Within ML-r2SCAN, Cu6SnWS8 in F-43m (remark: without LO-TO splitting) is found to have a highest phonon wavenumber at q = 0 (without LO–TO splitting) of 430 1/cm.

Within ML-r2SCANh, Ca2Ge3O8 in C2/m, no. 12 (remark: without LO-TO splitting) is found to have a highest phonon wavenumber at q = 0 (without LO–TO splitting) of 745 1/cm.

Within ML-r2SCAN, KScS2 in P63/mmc (remark: without LO-TO splitting) is found to have a highest phonon wavenumber at q = 0 (without LO–TO splitting) of 350 1/cm.

Ba2TiCr3O8 in P-1 was studied in ML-r2SCAN+U (remark: without LO-TO splitting), where its highest phonon wavenumber at q = 0 (without LO–TO splitting) equals 694 1/cm.

Within ML-r2SCAN, ordered Sn0.9375Ge0.0625O2 in I-42m, no. 121 (remark: without LO-TO splitting) is found to have a highest phonon wavenumber at q = 0 (without LO–TO splitting) of 771 1/cm.

Within ML-r2SCAN, WFeGe in Pnma (remark: without LO-TO splitting) is found to have a highest phonon wavenumber at q = 0 (without LO–TO splitting) of 307 1/cm.

Within ML-r2SCAN+rVV10, Na3NdP2S8 in P-1, no. 2 (remark: without LO-TO splitting) is found to have a highest phonon wavenumber at q = 0 (without LO–TO splitting) of 597 1/cm.

Within ML-r2SCAN, HfAsSe in Immm, no. 71 (remark: without LO-TO splitting) is found to have a highest phonon wavenumber at q = 0 (without LO–TO splitting) of 245 1/cm.

Within ML-r2SCAN, BiMnO5 in C2/c, no. 15 (remark: without LO-TO splitting) is found to have a highest phonon wavenumber at q = 0 (without LO–TO splitting) of 918 1/cm.

Within ML-r2SCAN+rVV10, MgInGaTe4 in I-4, no. 82 (remark: without LO-TO splitting) is found to have a highest phonon wavenumber at q = 0 (without LO–TO splitting) of 256 1/cm.

Within ML-r2SCAN+U, CuFeTa4O12 in Cmmm, no. 65 (remark: without LO-TO splitting) is found to have a highest phonon wavenumber at q = 0 (without LO–TO splitting) of 894 1/cm.

CaPdSeO6 in P-31c, no. 163 was studied in ML-r2SCAN (remark: without LO-TO splitting), where its highest phonon wavenumber at q = 0 (without LO–TO splitting) equals 706 1/cm.